Crystal & Theory & Valence offset (film less substrate) [eV] \\
\hline
trigonal SrMg2Bi2(0001) deposited on trigonal BaMg2Sb2(0001) & ML-r²SCAN+rVV10 with HSE06 band edges & 0.6 \\